# Learned estimates of DFT results (not simulated directly)

Task: estimate the ML-r²SCAN+rVV10 with HSE06 band edges result for a strontium(111) coating on strontium fluoride (111).
Answer: n-type Schottky barrier 1.27 eV